{"compound": "NaYGeS4", "space_group": "P2_1/m", "method": "ML-r²SCAN with spin–orbit coupling", "spin-orbit-induced spin splitting in the valence band [meV]": 0.00}
{"compound": "SrIr4W4", "space_group": "P4_2/n", "method": "ML-DFT (r2SCAN)", "remark": "probably metallic, and in good metals electrons carry most of the heat", "minimum phonon thermal conductivity [W/m·K]": 0.758}